Surrogate-model predictions

Crystal  Theory  Remark  Work of separation [J/m2]
PdHg(111) on Ag2O(100)  surrogate r2SCAN+rVV10  this method failed a lab check: work of separation  1.97
Ti(0001) on top of brookite-type TiO2(110)  surrogate r2SCAN+rVV10  this method failed a lab check: a work of adhesion's change between two substrates  3.64
Sb(0001) on top of SrMoO4(001)  surrogate r2SCAN+rVV10  this method failed a lab check: a work of adhesion's change between two substrates  0.27
Pm-3m MgAg(100) on R-3m YOF(0001)  surrogate r2SCAN+rVV10  this method failed a lab check: work of separation  0.77
Fm-3m Cu(111) on Cmmm Nb5B6(010)  surrogate r2SCAN+rVV10  -  3.79
I4/mcm Pt3Ge(112) on Fd-3m HfMo2(110)  surrogate r2SCAN+rVV10  -  5.76
P63/mmc Ti2GaN(0001) on Pm-3m TmTl(111)  surrogate r2SCAN+rVV10  -  2.96
ThP(100) on TmMg(100)  surrogate r2SCAN+rVV10  -  1.94
SrSn(010) on FeNi3(111)  surrogate r2SCAN+rVV10  -  1.8
Sc(0001) on top of AlF3(11−20)  surrogate r2SCAN+rVV10  this method failed a lab check: a work of adhesion's change between two substrates  1.33
Y3TaO7(110) on Bi2Te3(0001)  surrogate r2SCAN+rVV10  -  0.36
I41md NbP(101) on R-3m RbDyO2(0001)  surrogate r2SCAN+rVV10  this method failed a lab check: work of separation  0.6